Approximate values: calculated results with some random noise added.

Approximate HSE06 predicts the energy relative to the main interface site (in place of Ge, in the second atomic layer of Ge) for Mg in place of Ge or Si at the interface of Ge on Si0.25Ge0.75(001) (1.59×10¹⁴ per cm²) (remark: the alloy is an ordered stand-in) to be 0.03 eV.
For an In₀.₁₂₅Al₀.₈₇₅As₀.₆₂₅P₀.₃₇₅/In₀.₂₅Ga₀.₇₅As₀.₃₇₅P₀.₆₂₅ heterostructure on a (001) GaAs substrate, we find the approximate HSE06 + spin-orbit coupling hole barrier from the first layer into the second to be -0.26 eV.
This section concerns Ga on Al's site next to interstitial Cu in alpha-Al2O3 (R-3c) (remark: the host may rearrange around Ga_Al–Cu_i(-1)), whose transition level above valence band (+1/-1) in approximate HSE06 is about 6.94 eV.
Modelling Be in place of Ge or Si at the interface of Si0.5Ge0.5 on Si(110) (1.19×10¹⁴ per cm²) (remark: the alloy is an ordered stand-in) with approximate HSE06, one finds that the segregation energy (from the interior of Si0.5Ge0.5) is 0.09 eV.
For the binding energy (positive if they attract) (between neutral defects) for a vacancy of O next to interstitial H in HfZrO4 (Pc, an ordered alloy) (remark: the atom fills the vacancy), the approximate HSE06 value is about 2.84 eV.
Approximate r²SCAN transition level above valence band (+1/0) for a pair made of a substitutional C impurity at the O site and a substitutional C impurity at the Si site (CO–CSi) in alpha-quartz SiO₂ (P3₂21): 2.86 eV.
The predicted binding energy (positive if they attract) (C_O(+2) + Na_i(+1) → C_O–Na_i(+3)) for a pair made of a substitutional C impurity at the O site and Na at an interstitial site (C_O–Naᵢ) in low quartz (SiO₂) (remark: C_O–Na_i(+3) may not be converged; the host may rearrange around C_O–Na_i(+3)), using approximate r²SCAN, is about -1.7 eV.
We consider a pair made of a substitutional C impurity at the B site and a substitutional S impurity at the N site (CB–SN) in zinc-blende BN (remark: C_B–S_N(0) can rearrange into a lower defect; C_B–S_N can rearrange into a lower defect), for which the approximate r²SCAN transition level above valence band (+1/0) is 3.46 eV.
We report the approximate HSE06 transition level below conduction band (+1/-1) for a pair made of H at an interstitial site and an O self-interstitial (Hᵢ–Oᵢ) in A-La₂O₃ as 3.33 eV.
Estimated transition level above valence band (0/-1) for a pair made of a substitutional N impurity at the S site and a substitutional Ta impurity at the W site (NS–TaW) in 2H-WS₂ (P6₃/mmc) (approximate r²SCAN): about 0.3 eV.
In approximate r2SCAN+rVV10 with HSE06 band edges, the hole barrier from the lower sheet into the upper associated with an In2Se3-tet/Bi₂Se₃ heterobilayer (remark: unreliable, as it has next to no gap; this method failed a lab check: barrier for holes) is -1.17 eV.
The value we adopt for the approximate HSE06 binding energy (positive if they attract) (Nb_Zr(-1) + H_i(-1) → Nb_Zr–H_i(-2)) of a pair made of a substitutional Nb impurity at the Zr site and H at an interstitial site (Nb_Zr–Hᵢ) in monoclinic ZrO₂ is 0.10 eV.
As for BN on SnS (remark: this method failed a lab check: barrier for holes), the hole barrier from the lower sheet into the upper with approximate r2SCAN+rVV10 with HSE06 band edges comes out at about 1.76 eV.
If you need the binding energy (positive if they attract) (between neutral defects) for a pair made of a substitutional Na impurity at the Mg site and H at an interstitial site (Na_Mg–Hᵢ) in rock-salt MgO, approximate HSE06 gives about 5.88 eV.
Based on approximate HSE06, the binding energy (positive if they attract) (between neutral defects) for a pair made of a substitutional As impurity at the Si site and F at an interstitial site (As_Si–Fᵢ) in low quartz (SiO₂) (remark: F_i can rearrange into a lower defect) is estimated at 4.4 eV.
For reference, the approximate HSE06 binding energy (positive if they attract) (between neutral defects) for F on O's site next to Hf on Al's site in rhombohedral LaAlO3 (R-3c) is -0.2 eV.
